Predictions of a model fitted to DFT for known or invented materials (not simulated directly).

| Formula | Space group | Functional | Effective hole mass for density of states calculations [mₑ] |
|---|---|---|---|
| K3La2YSe6 | C2/m, No. 12 | ML-r²SCAN+rVV10 | 2.01 |
| K3PuF6 | P21/c | ML-r2SCAN meta-GGA | 32.9 |